Selenium replacing tantalum in Ba$_4$Mn$_2$Ta$_2$O$_{11}$F (P4$_2$/mmc) (at the allowed chemical potentials that minimize its formation energy) was studied in ML-r2SCAN with HSE06 band edges (remark: further charges may be stable), where its E$_{form}$ (E$_F$ at midgap) equals 2.4 eV.
Within ML-r2SCAN+rVV10 with HSE06 band edges, carbon replacing antimony in magnesium tin antimonide (MgSnSb$_2$) (I-42d) (at the allowed chemical potentials that minimize its formation energy) (remark: further charges may be stable) is found to have an E$_{form}$ (E$_F$ at midgap) of 2.7 eV.